Learned estimates of DFT results for real and hypothetical materials (not first-principles results).

ML-r2SCAN+rVV10 gives amorphous Ca53Co30Hf17 oxide (remark: a learned potential made the glass) an E-modulus of 86 GPa.

ML-r2SCAN+rVV10 predicts that glassy Al18.1W10.2Ti4.6O67.1 (remark: a learned potential made the glass) has an E-modulus of 85 GPa.

ML-r2SCAN+rVV10 predicts that glassy B44.9O30.9N24.3 (remark: a learned potential made the glass) has an E-modulus of 80 GPa.

ML-r2SCAN+rVV10 gives amorphous Zn71B21Te8 oxide (remark: a learned potential made the glass) an E-modulus of 77 GPa.

ML-r2SCAN+rVV10 gives amorphous Si66Cu20N14 oxide (remark: a learned potential made the glass) an E-modulus of 62 GPa.

ML-r2SCAN+rVV10 predicts that glassy AsTe3 (remark: a learned potential made the glass) has an E-modulus of 18.8 GPa.

ML-DFT (r2SCAN) gives melt-quenched amorphous hafnium-zirconium-boron (57 at.% Hf, 12 at.% Zr and 31 at.% B) (remark: a learned potential made the glass; the modulus is about 15% above a fully relaxed glass's) an E-modulus of 133 GPa.

ML-DFT (r2SCAN) predicts that melt-quenched amorphous iron-aluminum-boron (67 at.% Fe, 8 at.% Al and 25 at.% B) (remark: a learned potential made the glass; the modulus is about 15% above a fully relaxed glass's) has an E-modulus of 184 GPa.

ML-r2SCAN+rVV10 gives glassy IZO (Zn:In = 71:29) (remark: a learned potential made the glass) an E-modulus of 96 GPa.

ML-r2SCAN+rVV10 gives amorphous Si49Hf10Te41 (remark: a learned potential made the glass) an E-modulus of 38.0 GPa.

ML-DFT (r2SCAN) gives amorphous Fe64B25Co11 (remark: a learned potential made the glass; the modulus is about 15% above a fully relaxed glass's) an E-modulus of 191 GPa.

ML-r2SCAN+rVV10 gives glassy tin-tellurium-selenium (31 at.% Sn, 29 at.% Te and 40 at.% Se) (remark: a learned potential made the glass) an E-modulus of 22.5 GPa.